Neural-network predictions for real and hypothetical materials (not first-principles results).

We ran ML-r2SCAN+rVV10 with HSE06 band edges on the Ni (001)/MgCO₃ (101̄4) interface and found that its Schottky barrier height for electrons is 2.63 eV.
When Ag(001) on Bi2O3(−101) (bismite structure) is calculated with ML-r2SCAN+rVV10 with HSE06 band edges, the Schottky barrier height for electrons is 1.43 eV.
When the Cu (001)/KBr (001) interface is calculated with ML-r2SCAN+rVV10 with HSE06 band edges, the Schottky barrier height for electrons is 2.13 eV.
We ran ML-r2SCAN+rVV10 with HSE06 band edges on the Ru (0001)/LiYF₄ (101) interface and found that its Schottky barrier height for electrons is 4.27 eV.
When the RuAl (110)/MoO₃ (100) interface is calculated with ML-r2SCAN+rVV10 with HSE06 band edges, the Schottky barrier height for electrons is 0.34 eV.
We ran ML-r2SCAN+rVV10 with HSE06 band edges on the CuZn (110)/Si-terminated La₂SiO₅ (010) interface and found that its Schottky barrier height for electrons is 2.31 eV.
We ran ML-r2SCAN+rVV10 with HSE06 band edges on Sn(100) on CaWO4(001) (scheelite structure) and found that its Schottky barrier height for electrons is 1.16 eV.
We ran ML-r2SCAN+rVV10 with HSE06 band edges on the CoAl (110)/KCl (001) interface and found that its Schottky barrier height for electrons is 3.09 eV.